# A fitted model's guesses (not simulated directly)

triclinic Au2BGa2Rh4 in P-1 by ML-r2SCAN -> interband ε2 (0.5 eV) 54
CoP2 in P21/c, interstitial H by ML-r2SCAN with HSE06 band edges (remark: further charges may be stable) -> transition level below conduction band (+1/0) 0.05 eV
tetragonal HfNa4Te4 in I-42m, 300 K by ML-r2SCAN+rVV10 -> isochoric heat capacity 1.15 MJ/(m³ K)
LaYCoGe2 in C2/m by ML-r2SCAN -> resistivity times mean free path along best axis 35.0 ×10⁻¹⁶ Ω m²